Estimated by a model fitted to DFT

- P-3m1 TiS2(0001) on I-42d MgGeP2(101): ML-predicted r2SCAN+rVV10 work of separation W_sep 0.67 J/m^2